Estimates, from a fitted model

# ML-estimated elastic constant C11 [GPa]; ML-estimated total thermal conductivity [W/(m K)]; ML-estimated Debye temperature [K]; ML-estimated enthalpy of formation ΔH_f [eV per atom]
GdTi<sub>3</sub>: 120, 9.0, 300, -0.05
GaNaCs<sub>2</sub>Br<sub>6</sub>: 26, 0.489, 140, -1.71
CeSb12Ir4: 190, 3.46, 250, -0.48
Pt<sub>0.99</sub>Mg<sub>0.01</sub>: 340, 63, 240, 0.00
Ni0.86Zr0.14: 260, 23.8, 420, -0.32
Ga<sub>3</sub>Al<sub>4</sub>Sb<sub>7</sub>: 90, 16.1, 280, -0.25
Rb<sub>0.95</sub>Cs<sub>0.05</sub>: 3.5, 39.9, 54, -0.01
MgCu3Ru4O12: 370, 6.7, 510, -1.22
cubic RuTiV (Im-3m, cubic): 330, 29.6, 430, -0.45
Mn<sub>2.43</sub>Fe<sub>0.47</sub>Ca<sub>0.12</sub>Al<sub>1.98</sub>Si<sub>2.55</sub>Ge<sub>0.45</sub>O<sub>12</sub>: 300, 3.74, 700, -2.85
Cr<sub>2</sub>Ca<sub>3</sub>I<sub>12</sub>: 32, 0.79, 130, -1.19
HoB<sub>2</sub>GeNi<sub>2</sub>: 260, 18.9, 400, -0.59
Rb<sub>2</sub>SBr<sub>6</sub>: 22, 0.65, 140, -0.95
Mn<sub>2.43</sub>Fe<sub>0.235</sub>Ca<sub>0.235</sub>Sr<sub>0.12</sub>Al<sub>1.98</sub>Si<sub>3</sub>O<sub>12</sub>: 310, 4.34, 740, -2.99
Ti<sub>1.9</sub>Mn<sub>1.1</sub>: 210, 14.2, 440, -0.17
Nb<sub>0.31</sub>Mo<sub>0.69</sub>: 370, 81, 380, -0.06
Cu<sub>2</sub>C: 240, 25.9, 400, 0.46
HgCd<sub>3</sub>CS<sub>6</sub>: 49, 0.75, 170, -0.40
AuCs<sub>2</sub>Se<sub>2</sub>Br<sub>7</sub>: 18, 0.334, 110, -0.87
Ce<sub>2</sub>N<sub>3</sub>: 250, 5.9, 370, -1.61
Ba3GdRhO6 (R-3c): 160, 1.36, 320, -2.77
MoVTi: 250, 23.8, 380, -0.11
H<sub>3</sub>Si: 11, 7.2, 250, 0.08
Ir<sub>0.08</sub>Rh<sub>0.92</sub>: 430, 125, 470, 0.01
Mn<sub>2.43</sub>Fe<sub>0.4606</sub>Cr<sub>0.0094</sub>Ca<sub>0.12</sub>Al<sub>1.98</sub>Si<sub>3</sub>O<sub>12</sub>: 310, 4.28, 730, -2.93
Ir<sub>0.273</sub>Ni<sub>0.637</sub>Se<sub>2</sub>: 130, 2.15, 270, -0.36
Cs4Cl2O (I4/mmm): 30, 0.54, 120, -1.78
NiRhFe: 240, 53, 380, -0.12
Na<sub>0.7</sub>Ni<sub>0.94</sub>Rb<sub>0.06</sub>O<sub>2</sub>: 160, 4.76, 400, -1.31
V0.2W0.8: 470, 126, 380, -0.06
ZnCsCl<sub>3</sub>: 25, 0.61, 150, -1.88
VGaO4: 220, 3.86, 510, -2.29